Throughout this document, values are a machine-learned model's estimates of what the named functional would produce, not calculations or measurements. Some random noise has been added.

The relaxed work of separation (impurity left on the energetically preferred surface) for an interface holding F impurities at 4.0e14 cm⁻² between Ag(111) and ReB2(11-20) (rhenium diboride structure) (remark: this method has passed no lab check, and failed one on pairs that react), according to ML-estimated r2SCAN+rVV10, is 1.8 J/m2.
Modelling a film of CuAu(101) on 4H-type SiC(11-20) with H impurities at 6.5e14 cm⁻² at the interface (remark: this method failed its lab check) with ML-estimated r2SCAN+rVV10, one finds that the work of separation after relaxation is 1.4 J/m².
Property: binding energy (energy released when two neutral defects form a neutral pair); system: a single Li interstitial in the first coordination shell of the C_Ca substitutional defect in fluorite CaF2; ML-estimated HSE06 value: about 2.8 eV.
Using ML-estimated HSE06, we find that the defect-pair binding energy (all species neutral, positive for attraction) for the defect formed when a single Al vacancy captures Pd at an interstitial site in Al2O3 (R-3c) is 11.18 eV.
The ML-estimated r2SCAN number for the interfacial work of separation of Au(001) on ζ-Fe2N-type W2C(101) with 1.2e15 atoms/cm² of C trapped beneath the film (remark: not checked against measurements) is 1.10 J/m2.
We consider Al-ended Ta2AlC(0001) (211 MAX structure) coated with In(101), with 8.2e14 atoms/cm² of Cl at the boundary (remark: this method has passed no lab check, and failed one on pairs that react), for which the ML-estimated r2SCAN+rVV10 relaxed film-substrate work of separation is 0.5 J/m².
In the case of one Be atom in place of a host Si atom at the plane of contact between ZrPt3 (relaxed from COD 1522858) and SiGe(001) (remark: an idealized interface), the dopant segregation energy (positive if the dopant prefers the semiconductor interior to every interface site) from ML-estimated r2SCAN is -0.6 eV.
The defect-defect binding energy obtained with ML-estimated HSE06 for the Hf_i defect as a nearest neighbour of a single Li atom replacing Si in SiGe (F-43m) (remark: all defects neutral) is 2.7 eV.
The ML-estimated HSE06 functional places the pairwise binding energy for a pair of adjacent defects in TiO2 (I41/amd) comprising a single Sb atom replacing O and an interstitial Fe atom (remark: all defects neutral) at 1.34 eV.
